Formula  Symmetry  Functional  Remark  Result
triclinic Fe3SnV2Cr6O24  P1, triclinic  ML-r2SCAN+U  -  bulk modulus 143 GPa
trigonal La4PtGa3 intermetallic  P312, trigonal  ML-r²SCAN  -  single-crystal elastic constant C44 21 GPa
Pt(111) on OsO2(110) (rutile structure)  -  ML-r2SCAN+rVV10  this method failed a lab check  Young contact angle θ_Y 94 degrees
cubic lithium niobium sulfide Li3NbS4  I-43m, cubic  ML-r²SCAN  -  arithmetic mean of the phonon frequencies 228 1/cm